Estimates for ideal, clean interfaces

At the ML-predicted r2SCAN+rVV10 level, a cubic YMg(111)/delafossite PtCoO2(01-12) stack shows a work of separation per unit area of 3.2 J/m².
At the ML-predicted r2SCAN+rVV10 level, a silicon carbide (100) (F-43m)/monoclinic neodymium diselenide (100) stack shows a work of separation per unit area of 2.4 J/m².
At the ML-predicted r2SCAN+rVV10 level, F-43m TiCoSb(110) on R-3m Ca2PI(0001) shows a work of separation per unit area of 0.6 J/m².
According to ML-predicted r2SCAN+rVV10, a hexagonal titanium diboride (10-11)/bcc cesium(110) stack has a work of separation per unit area of 0.9 J/m².
At the ML-predicted r2SCAN+rVV10 level, F-43m AlSb(110) on P42/mnm FeGa3(101) shows a work of separation per unit area of 1.8 J/m².
At the ML-predicted r2SCAN+rVV10 level, a hexagonal beryllium oxide (10-10)/orthorhombic calcium bromide (010) stack shows a work of separation per unit area of 0.7 J/m².
At the ML-predicted r2SCAN+rVV10 level, P6/mmm TiB2(0001) on Im-3m Na(100) shows a work of separation per unit area of 1.8 J/m².
According to ML-predicted r2SCAN+rVV10, a tetragonal titanium aluminide (101)/tetragonal diiron boride (101) stack has a work of separation per unit area of 4.4 J/m².
At the ML-predicted r2SCAN+rVV10 level, an orthorhombic AuSn4(001)/tetragonal CoPt(001) stack shows a work of separation per unit area of 3 J/m².
At the ML-predicted r2SCAN+rVV10 level, a tetragonal dimolybdenum boride (001)/perovskite Ti3AlN(100) stack shows a work of separation per unit area of 3.9 J/m².
According to ML-predicted r2SCAN+rVV10, an α-Ta(110)/orthorhombic bismuth metasilicate (110) stack (remark: this method failed a lab check: work of separation) has a work of separation per unit area of 2.7 J/m².
According to ML-predicted r2SCAN+rVV10, Cmcm NbB(010) on Cmcm ScGe(111) has a work of separation per unit area of 3.3 J/m².
At the ML-predicted r2SCAN+rVV10 level, a cubic Co2MnSi(111)/orthorhombic silver copper sulfide (001) stack (remark: this method failed a lab check: work of separation) shows a work of separation per unit area of 2.8 J/m².
At the ML-predicted r2SCAN+rVV10 level, Pm-3m RbGeI3(100) on I4/mmm Ba3In2O6(001) shows a work of separation per unit area of 0.6 J/m².
According to ML-predicted r2SCAN+rVV10, a cubic V3Sb(100)/CsCl-type LiTl(100) stack has a work of separation per unit area of 2.2 J/m².
According to ML-predicted r2SCAN+rVV10, Fm-3m NiSi2(111) on Pm-3m Pd3Sn(111) has a work of separation per unit area of 2.7 J/m².
At the ML-predicted r2SCAN+rVV10 level, an orthorhombic lead bromide (101)/cubic cadmium telluride (110) stack shows a work of separation per unit area of 0.4 J/m².
According to ML-predicted r2SCAN+rVV10, a film of aluminum(001) on niobium pentoxide (110) (remark: this method failed a lab check: a work of adhesion's change between two substrates) has an interface separation energy of 1.3 J/m².
According to ML-predicted r2SCAN+rVV10, a cubic HfW2(110)/cubic ErNiSb(110) stack (remark: this method failed a lab check: work of separation) has a work of separation per unit area of 3.3 J/m².
According to ML-predicted r2SCAN+rVV10, a hexagonal LaZn5(0001)/hexagonal ruthenium(0001) stack has a work of separation per unit area of 4.1 J/m².
At the ML-predicted r2SCAN+rVV10 level, P6/mmm ZrB2(11-20) on P4/nmm HfSiS(001) shows a work of separation per unit area of 1.4 J/m².
At the ML-predicted r2SCAN+rVV10 level, a cubic TmMg(100)/Ruddlesden-Popper Ca3Ti2O7(100) stack (remark: this method failed a lab check: work of separation) shows a work of separation per unit area of 2.1 J/m².
At the ML-predicted r2SCAN+rVV10 level, a cubic iridium(111)/zinc-blende beryllium telluride (111)A stack (remark: this method failed a lab check: work of separation) shows a work of separation per unit area of 2.1 J/m².
According to ML-predicted r2SCAN+rVV10, an orthorhombic Fe3Al2Si4(010)/cubic thorium mononitride (100) stack has a work of separation per unit area of 2 J/m².